Estimates from a network trained on simulations for known or invented materials.

formula  method  interface energy [J m-2]
Sb on AlGaN2(0001)  ML-DFT-r2SCAN  1.3
film of V3Ir on Si(110)  ML-DFT-r2SCAN  0.7
film of Ru2Si on Ge(100)  ML-DFT-r2SCAN  0.8
film of TaRh3 on InAlAs2(110)  ML-DFT-r2SCAN  0.7
film of ScGe on ZnO(000-1)  ML-DFT-r2SCAN  -5.4
film of VNi3 on SiGe(100)  ML-DFT-r2SCAN  0.3
film of CoAl on diamond(111)  ML-DFT-r2SCAN  3.5
film of TiPt3 on AlSb(001)  ML-DFT-r2SCAN  -0.1
film of Ti3Ir on SiGe(110)  ML-DFT-r2SCAN  0.1
film of ZrGe on In2AsP(110)  ML-DFT-r2SCAN  0.4
film of Ni on H-terminated diamond(111)  ML-DFT-r2SCAN  1.4
film of Hf2Si on diamond(100)  ML-DFT-r2SCAN  3.6
film of Ti3Rh5 on GaSb(100)  ML-DFT-r2SCAN  0.7
film of FeGe on ZnTe(001)  ML-DFT-r2SCAN  1.6
film of CrB on BP(110)  ML-DFT-r2SCAN  2.8
film of Y2Au on Ge(111)  ML-DFT-r2SCAN  -1.0
film of NbZn3 on AlGaN2(10-10)  ML-DFT-r2SCAN  1.7
film of Hf on c-BN(110)  ML-DFT-r2SCAN  1.3
YSe on Si(001), with segregated Ga  ML-DFT-r2SCAN  0.4
film of TaPd3 on Ga2AsSb(001)  ML-DFT-r2SCAN  0.4
film of FeGe on Si(111), with interfacial Te  ML-DFT-r2SCAN  1.2
film of VPt on Si(111)  ML-DFT-r2SCAN  0.0
film of Ti3Rh5 on GaN(10-10)  ML-DFT-r2SCAN  1.3
film of Y2Au on InAlAs2(110)  ML-DFT-r2SCAN  -1.2
film of PtSn4 on ZnS(001)  ML-DFT-r2SCAN  0.8
film of CrB on F-terminated diamond(100)  ML-DFT-r2SCAN  -0.9
film of Ni2Si on GaN(000-1)  ML-DFT-r2SCAN  2.0
CoPt3 on GaAs(001)  ML-DFT-r2SCAN  0.2
film of RhSi on InAlP2(001)  ML-DFT-r2SCAN  1.2
film of Ta2B on AlN(10-10)  ML-DFT-r2SCAN  2.9
film of SrGe on GaSb(100)  ML-DFT-r2SCAN  -0.4
film of HfIr3 on Si(100)  ML-DFT-r2SCAN  -0.1